Machine-learning estimates, not calculations

compound & space group & system & theory & remark & result \\
\hline
sapphire (alumina) & - & O$_{\mathrm{Al}}$-Ca$_{\mathrm{Al}}$ & ML-predicted DFT-HSE06 & shallow levels aren't counted & transition level below conduction band (-5/-6) 0.21 eV \\
hafnium oxide & Pca2$_{1}$ & O$_{\mathrm{i}}$-Na$_{\mathrm{i}}$ & surrogate DFT-HSE06 & shallow levels aren't counted & transition level below conduction band (+2/+1) 5.5 eV \\